A fitted model's guesses for materials that may not exist:

[an ML model of a learned potential] amorphous Si48Mg37Y15 oxide: density = 3.1 g/cm³
[an ML model of a learned potential] amorphous 83.9TiO2·7.5Ta2O5·8.6SiO2: density = 4.6 g/cm³
[an ML model of a learned potential] amorphous 47.1Al2O3·21La2O3·31.9SiO2: density = 3.8 g/cm³
[an ML model of a learned potential] amorphous Ge34Si26Se14S26: density = 3.3 g/cm³
[an ML model of a learned potential] amorphous Sb16Se84: density = 4.6 g/cm³
[an ML model of a learned potential] amorphous Si22As42Te26Se10: density = 4.3 g/cm³
[an ML model of a learned potential] amorphous 30.4Al2O3·51.9MgO·17.8Ta2O5: density = 4.7 g/cm³
[an ML model of a learned potential] amorphous Si15As12Sb34Se39: density = 4.6 g/cm³
[an ML model of a learned potential] amorphous 29.5Al2O3·56.1SiO2·14.4Sc2O3: density = 2.7 g/cm³
[an ML model of a learned potential] amorphous 75.9SiO2·20.5Sc2O3·3.6MgO: density = 2.7 g/cm³
[an ML model of a learned potential] amorphous Ga15Te85: density = 5.6 g/cm³
[an ML model of a learned potential] amorphous Al51Si30Ta19 oxynitride with 20% N: density = 4.0 g/cm³
[an ML model of a learned potential] amorphous Sb48S52: density = 4.3 g/cm³
[an ML model of a learned potential] amorphous Ge24Te51S25: density = 4.5 g/cm³
[an ML model of a learned potential] amorphous Ga14Si8Te62Se16: density = 5.0 g/cm³
[an ML model of a learned potential] amorphous Ta12Ge10As22Te56: density = 5.4 g/cm³
[an ML model of a learned potential] amorphous Al55La27Y18 oxynitride with 29% N: density = 4.5 g/cm³
[an ML model of a learned potential] amorphous Ge23As37Te30Se10: density = 4.9 g/cm³
[an ML model of a learned potential] amorphous Ga14Si8Sb35Te43: density = 5.5 g/cm³
[an ML model of a learned potential] amorphous Si0.89Mg0.11O1.422N0.312: density = 2.5 g/cm³
[an ML model of a learned potential] amorphous S41Si11Te39Se9: density = 3.9 g/cm³
[an ML model of a learned potential] amorphous La51Si41Sr5Al3 oxynitride with 15% N: density = 4.9 g/cm³
[an ML model of a learned potential] amorphous Ga8Ge34S58: density = 3.3 g/cm³
[an ML model of a learned potential] amorphous Si0.71La0.15Al0.14O1.59N0.177: density = 3.1 g/cm³
[an ML model of a learned potential] amorphous Ga32Sb8Se42S18: density = 4.4 g/cm³
[an ML model of a learned potential] amorphous Si60Ta28Sc12 oxide: density = 3.7 g/cm³
[an ML model of a learned potential] amorphous Al51As34Sr15 oxynitride with 8% N: density = 3.5 g/cm³
[an ML model of a learned potential] amorphous 28.9Ta2O5·51.9SiO2·19.3Al2O3: density = 4.3 g/cm³
[an ML model of a learned potential] amorphous Ge55As15S25Se5: density = 4.3 g/cm³
[an ML model of a learned potential] amorphous Al42Si39Sr19 oxide: density = 2.9 g/cm³
[an ML model of a learned potential] amorphous Si86Sr14 oxynitride with 22% N: density = 2.8 g/cm³
[an ML model of a learned potential] amorphous Ga0.75Ti0.25O1.026N0.399: density = 4.5 g/cm³